A fitted model's guesses for materials that may not exist (not simulated directly).

When PbCoF4 (P-4m2, No. 115) is calculated with ML-PBEsol+U, the maximum g33 over all directions is 60 mV m/N.
We ran ML-r2SCAN on Y2Mg4Sb2MoO15 (R3, No. 146) and found that its maximum g33 over all directions is 51 mV m/N.
When Sb2S (P21) is calculated with ML-r²SCAN+rVV10 and r²SCAN, the maximum g33 over all directions is 152 mV m/N.
We ran ML-r²SCAN+rVV10 and r²SCAN on Ag3NbSe4 (P-43m, No. 215) and found that its maximum g33 over all directions is 114 mV m/N.
We ran ML-r2SCAN on Li7TaO6 (R3, No. 146) and found that its maximum g33 over all directions is 57 mV m/N.
We ran ML-r²SCAN+U and HSE06 on SrGeO2 (P1, No. 1) and found that its maximum g33 over all directions is 117 mV m/N.
When SrZnNiF6 (P4_2nm, No. 102) is calculated with ML-r²SCAN+U and HSE06, the maximum g33 over all directions is 22 mV m/N.
When Sm3GeAlS7 (P6_3, No. 173) is calculated with ML-r²SCAN and HSE06, the maximum g33 over all directions is 150 mV m/N.
We ran ML-r²SCAN+rVV10 and r²SCAN on GeS2 (I-42d) and found that its maximum g33 over all directions is 27 mV m/N.
We ran ML-r²SCAN+rVV10 and HSE06 on Sr4Ti5N15O36 (P1, No. 1) and found that its maximum g33 over all directions is 69 mV m/N.
When Zn2RhO4 (P4122) is calculated with ML-r²SCAN+U and HSE06, the maximum g33 over all directions is 2 mV m/N.
We ran ML-PBEsol on La3NbO7 (C222_1, No. 20) and found that its maximum g33 over all directions is 2 mV m/N.